# Output of a DFT surrogate for possibly hypothetical materials (not calculations)

Within an ML model of a dielectric-dependent hybrid+SOC, the β-Al0.25In0.25Ga1.5O3/β-Al1.25Ga0.75O3 interface, pseudomorphic on β-Ga2O3(010) (remark: this method failed a lab check) is found to have a barrier height for holes going from the first layer to the second layer of 0.1 eV. Within an ML model of a dielectric-dependent hybrid+SOC, Sr0.5Ca0.5SnO3/Ba0.5Pb0.5HfO3 on SrSnO3(001) (remark: this method failed a lab check) is found to have a barrier height for holes going from the first layer to the second layer of -1.2 eV. Within an ML model of a dielectric-dependent hybrid+SOC, the SrTiO3/PbZr0.25Ge0.75O3 interface, pseudomorphic on K0.5Na0.5NbO3(001) (remark: this method failed a lab check) is found to have a barrier height for holes going from the first layer to the second layer of -0.6 eV. La0.5Y0.5LuO3/Ca0.5Pb0.5ZrO3 on La0.5Bi0.5GaO3(001) was studied in an ML model of a dielectric-dependent hybrid+SOC (remark: this method failed a lab check), where its barrier height for holes going from the first layer to the second layer equals -0.6 eV. the PbHf0.75Sn0.25O3/SrHf0.25Sn0.75O3 interface, pseudomorphic on NdGaO3(001) was studied in an ML model of a dielectric-dependent hybrid+SOC (remark: this method failed a lab check), where its barrier height for holes going from the first layer to the second layer equals 1.5 eV. the β-Al1.25In0.5Ga0.25O3/β-Al0.5In0.25Ga1.25O3 interface, pseudomorphic on β-Al0.5Ga1.5O3(001) was studied in an ML model of a dielectric-dependent hybrid+SOC (remark: this method failed a lab check), where its barrier height for holes going from the first layer to the second layer equals -0.1 eV. Ca0.5Pb0.5Zr0.5Hf0.5O3/KNb0.5Sb0.5O3 on SrSnO3(001) was studied in an ML model of a dielectric-dependent hybrid+SOC (remark: this method failed a lab check), where its barrier height for holes going from the first layer to the second layer equals 1.2 eV. the PbHf0.25Sn0.75O3/K0.5Ag0.5SbO3 interface, pseudomorphic on BaSn0.5Ge0.5O3(001) was studied in an ML model of a dielectric-dependent hybrid+SOC (remark: this method failed a lab check), where its barrier height for holes going from the first layer to the second layer equals 0.2 eV. Within an ML model of a dielectric-dependent hybrid+SOC, the SrTiO3/Ca0.5Pb0.5SnO3 interface, pseudomorphic on SrSnO3(001) (remark: this method failed a lab check) is found to have a barrier height for holes going from the first layer to the second layer of -0.3 eV. the β-Al1.25Ga0.75O3/β-Al1.5In0.5O3 interface, pseudomorphic on β-Al1.5Ga0.5O3(010) was studied in an ML model of a dielectric-dependent hybrid+SOC (remark: this method failed a lab check), where its barrier height for holes going from the first layer to the second layer equals 0.1 eV. the La0.5Y0.5Sc0.75Lu0.25O3/BiScO3 interface, pseudomorphic on PbSnO3(001) was studied in an ML model of a dielectric-dependent hybrid+SOC (remark: this method failed a lab check), where its barrier height for holes going from the first layer to the second layer equals -0.6 eV. the KTa0.25Nb0.75O3/NaTaO3 interface, pseudomorphic on SrZr0.5Hf0.5O3(001) was studied in an ML model of a dielectric-dependent hybrid+SOC (remark: this method failed a lab check), where its barrier height for holes going from the first layer to the second layer equals 0.2 eV. Sr0.5Pb0.5Zr0.5Hf0.5O3/Ba0.5Sr0.5Hf0.25Ti0.75O3 on Ba0.5Ca0.5HfO3(001) was studied in an ML model of a dielectric-dependent hybrid+SOC (remark: this method failed a lab check), where its barrier height for holes going from the first layer to the second layer equals 0.5 eV. Within an ML model of a dielectric-dependent hybrid+SOC, the Ba0.5Pb0.5TiO3/BaSnO3 interface, pseudomorphic on BaSnO3(001) (remark: this method failed a lab check) is found to have a barrier height for holes going from the first layer to the second layer of 1.2 eV. the β-Al0.75Ga1.25O3/β-Al0.5In0.5GaO3 interface, pseudomorphic on β-Al0.75In0.5Ga0.75O3(−201) was studied in an ML model of a dielectric-dependent hybrid+SOC (remark: this method failed a lab check), where its barrier height for holes going from the first layer to the second layer equals -0.4 eV. the SrSn0.75Ti0.25O3/LaScO3 interface, pseudomorphic on BaSn0.75Ti0.25O3(001) was studied in an ML model of a dielectric-dependent hybrid+SOC (remark: this method failed a lab check), where its barrier height for holes going from the first layer to the second layer equals -0.3 eV. Within an ML model of a dielectric-dependent hybrid+SOC, the Ba0.5Sr0.5TiO3/K0.5Ag0.5NbO3 interface, pseudomorphic on K0.5Ag0.5TaO3(001) (remark: this method failed a lab check) is found to have a barrier height for holes going from the first layer to the second layer of -0.1 eV. Within an ML model of a dielectric-dependent hybrid+SOC, the La0.5Y0.5LuO3/PbZr0.5Hf0.5O3 interface, pseudomorphic on NdScO3(001) (remark: this method failed a lab check) is found to have a barrier height for holes going from the first layer to the second layer of -0.2 eV. Within an ML model of a dielectric-dependent hybrid+SOC, the SrSn0.75Ti0.25O3/K0.5Na0.5Ta0.25Nb0.75O3 interface, pseudomorphic on PrScO3(001) (remark: this method failed a lab check) is found to have a barrier height for holes going from the first layer to the second layer of -0.5 eV. the β-Al1.25In0.5Ga0.25O3/β-Al1.5In0.5O3 interface, pseudomorphic on β-Ga2O3(001) was studied in an ML model of a dielectric-dependent hybrid+SOC (remark: this method failed a lab check), where its barrier height for holes going from the first layer to the second layer equals 0.1 eV. the KTaO3/La0.5Y0.5Al0.75Ga0.25O3 interface, pseudomorphic on Ba0.5Pb0.5TiO3(001) was studied in an ML model of a dielectric-dependent hybrid+SOC (remark: this method failed a lab check), where its barrier height for holes going from the first layer to the second layer equals 0.0 eV. Within an ML model of a dielectric-dependent hybrid+SOC, the KTaO3/PbSnO3 interface, pseudomorphic on SrZr0.75Ti0.25O3(001) (remark: this method failed a lab check) is found to have a barrier height for holes going from the first layer to the second layer of -0.5 eV. AgTaO3/LaGa0.5Sc0.5O3 on K0.5Ag0.5TaO3(001) was studied in an ML model of a dielectric-dependent hybrid+SOC (remark: this method failed a lab check), where its barrier height for holes going from the first layer to the second layer equals 0.6 eV. Within an ML model of a dielectric-dependent hybrid+SOC, β-Al0.25In0.5Ga1.25O3/β-Al0.5In0.5GaO3 on β-Ga2O3(−201) (remark: this method failed a lab check) is found to have a barrier height for holes going from the first layer to the second layer of 0.0 eV. Within an ML model of a dielectric-dependent hybrid+SOC, the β-Al1.25Ga0.75O3/β-Al0.75Ga1.25O3 interface, pseudomorphic on β-Ga2O3(001) (remark: this method failed a lab check) is found to have a barrier height for holes going from the first layer to the second layer of -0.1 eV. Within an ML model of a dielectric-dependent hybrid+SOC, the K0.5Ag0.5TaO3/AgNbO3 interface, pseudomorphic on SrTiO3(001) (remark: this method failed a lab check) is found to have a barrier height for holes going from the first layer to the second layer of -0.6 eV. the β-Al1.25In0.5Ga0.25O3/β-Al1.25In0.25Ga0.5O3 interface, pseudomorphic on β-In2O3(010) was studied in an ML model of a dielectric-dependent hybrid+SOC (remark: this method failed a lab check), where its barrier height for holes going from the first layer to the second layer equals 0.0 eV. Within an ML model of a dielectric-dependent hybrid+SOC, the β-AlIn0.25Ga0.75O3/β-Al1.5Ga0.5O3 interface, pseudomorphic on β-Ga2O3(010) (remark: this method failed a lab check) is found to have a barrier height for holes going from the first layer to the second layer of 0.0 eV. the Na0.5Ag0.5NbO3/SrSnO3 interface, pseudomorphic on SrZr0.25Hf0.75O3(001) was studied in an ML model of a dielectric-dependent hybrid+SOC (remark: this method failed a lab check), where its barrier height for holes going from the first layer to the second layer equals 1.2 eV. Within an ML model of a dielectric-dependent hybrid+SOC, NaTaO3/NaNbO3 on KTa0.25Nb0.75O3(001) (remark: this method failed a lab check) is found to have a barrier height for holes going from the first layer to the second layer of -0.2 eV. Within an ML model of a dielectric-dependent hybrid+SOC, AgTaO3/Sr0.5Pb0.5SnO3 on SrHf0.5Ge0.5O3(001) (remark: this method failed a lab check) is found to have a barrier height for holes going from the first layer to the second layer of 0.0 eV. the β-Al0.25In0.5Ga1.25O3/β-AlIn0.5Ga0.5O3 interface, pseudomorphic on β-Al0.5Ga1.5O3(010) was studied in an ML model of a dielectric-dependent hybrid+SOC (remark: this method failed a lab check), where its barrier height for holes going from the first layer to the second layer equals 0.2 eV.